Estimates for ideal, clean interfaces

{"compound": "orthorhombic CaTi₂O₄(021) on a cubic LaZn(110) substrate", "method": "ML-estimated r2SCAN+rVV10", "work of separation [J/m²]": 2.7}